Machine-learning estimates, not calculations

wurtzite GaN, Ag occupying one Ga site and interstitial Cr on neighbouring sites; ML-HSE06; binding energy, neutral complex from neutral partners: 4.85 eV
β-Ga2O3 (C2/m), Li on Ga's site next to Na on Ga's site; ML-estimated HSE06; pair binding energy at total charge +1: 2.01 eV
α-Al2O3, Ca on Al's site next to Fe on Al's site; surrogate HSE06; binding energy in the neutral charge state: 1.01 eV
alpha-quartz SiO2, Li on the Si site paired with a Se atom occupying an O site; surrogate HSE06; pair binding energy for a Fermi level at the valence band's top: 7.54 eV
4H-SiC, nearest-neighbor pair of a copper interstitial and a Mg_Si substitution; ML-predicted HSE06; energy released by the reaction Mg_Si(0) + Cu_i(+1) → Mg_Si–Cu_i(+1): 0.92 eV
zinc-blende GaSb, Ge_Ga-Ge_Ga complex; ML-estimated HSE06; binding energy (attraction positive) for Ge_Ga(+1) + Ge_Ga(+1) → Ge_Ga–Ge_Ga(+2): -0.21 eV
monoclinic HfO2, complex of interstitial copper and interstitial manganese; ML-predicted HSE06; binding energy (positive if they attract) (Cu_i(+2) + Mn_i(+4) → Cu_i–Mn_i(+6)): -1.25 eV
zinc-blende GaP, Si on P's site next to Y on Ga's site; ML-estimated HSE06; binding energy with the Fermi level at the valence band's top: 0.12 eV
zinc-blende BN, interstitial K and an interstitial K atom side by side; ML-HSE06; binding energy at E_F = the conduction band's bottom: 0.16 eV
C (Fd-3m), nearest-neighbor pair of a carbon atom at an interstitial site and a selenium atom occupying a carbon site; ML-predicted HSE06; binding energy with the Fermi level at the valence band's top: 0.04 eV
wurtzite ZnO, Mg on Zn's site next to interstitial Cr; estimated HSE06; binding energy (positive if they attract) (between neutral defects): 0 eV
c-Si, F_Si-N_Si pair; ML-predicted HSE06; binding energy (positive if they attract) (F_Si(+1) + N_Si(0) → F_Si–N_Si(+1)): 3.1 eV
SiGe, ordered as zinc blende (the real alloy is random), Cr_Ge-H_i pair; ML-estimated HSE06; complex binding energy with E_F at the conduction band's bottom: 0.49 eV
germanium, first-neighbour pair formed by the Se_Ge substitutional defect and the C-on-Ge substitution; ML-estimated HSE06; pair binding energy (C_Ge(0) + Se_Ge(+2) + 2 e⁻ → C_Ge–Se_Ge(0)): 0.44 eV
2H-MoS2 (P63/mmc), one O atom in place of a host S atom paired with a single C interstitial at nearest-neighbour distance; ML-estimated HSE06; Fermi-level-dependent binding energy at the conduction band's bottom: 0.65 eV
rutile TiO2 (P42/mnm), Mo at a Ti site paired with a Te_O substitution; estimated HSE06; binding energy (attraction positive) for Mo_Ti(0) + Te_O(0) → Mo_Ti–Te_O(0): 0.18 eV
alpha-quartz GeO2 (P3121), nearest-neighbor pair of substitutional titanium on the germanium sublattice and carbon in place of one oxygen atom; ML-HSE06; binding energy (positive if they attract) (Fermi level at the conduction band's bottom): 0.22 eV
monoclinic ZrO2, P on Zr's site next to a vacancy of O; estimated HSE06; energy lowering upon pairing, P_Zr(-1) + v_O(+1) → P_Zr–v_O(0): 1.31 eV
crystalline InGaZnO4, with Ga and Zn ordered in rows, Ti_Ga substitution next to a N interstitial; ML-predicted HSE06; stabilization energy of the pair in Ti_Ga(+1) + N_i(+1) → Ti_Ga–N_i(+2): -0.22 eV
zinc-blende GaAs, I on As's site next to P on As's site; ML-predicted HSE06; pair binding energy (I_As(0) + P_As(0) → I_As–P_As(0)): 0.11 eV
cubic Y2O3 (Ia-3), substitutional P on the Y site in the first coordination shell of a vacant Y site; ML-HSE06; binding energy with pair and constituents neutral: 5.56 eV
HfZrO4 (Pc), P substituting for O with one Be atom in place of a host Hf atom as its nearest neighbour, an ordered alloy; ML-HSE06; binding energy in the neutral charge state: 5.24 eV
hafnon (HfSiO4), Mn on Si's site next to Sc on Si's site; ML-HSE06; binding energy of the -4 complex: -0.83 eV
zinc-blende InP (F-43m), B on the In site next to a Zn_In substitution; surrogate HSE06; binding energy of the -1 complex: -0.05 eV
bixbyite In2O3 (Ia-3), Y_In-H_i pair; surrogate HSE06; complex binding energy for total charge +1: 0.1 eV
rutile SnO2, nearest-neighbour pair of interstitial Ni and a single As atom replacing Sn; estimated HSE06; energy gain upon As_Sn(-1) + Ni_i(0) → As_Sn–Ni_i(-1): 1 eV
bulk 2H-WS2, first-neighbour pair formed by N at a site normally held by S and an interstitial Li atom; ML-HSE06; binding energy for E_F pinned at mid-gap: 0.92 eV
In0.5Ga0.5As, with In and Ga in alternate (001) planes (the real alloy is mostly random), nearest-neighbour configuration of W at a site normally held by In and the Al_In substitutional defect; ML-HSE06; defect-pair binding energy for Al_In(0) + W_In(+3) → Al_In–W_In(+3): -0.14 eV
wurtzite AlN (P63mc), Zr on the Al sublattice and an extra Fe atom between lattice sites side by side; estimated HSE06; binding energy (positive if they attract) (Zr_Al(+1) + Fe_i(+1) → Zr_Al–Fe_i(+2)): -0.36 eV
hexagonal La2O3, substitutional Hf on the La site in the first coordination shell of Li occupying one La site; surrogate HSE06; binding energy (positive if they attract) (Hf_La(+1) + Li_La(0) → Hf_La–Li_La(+1)): 0.55 eV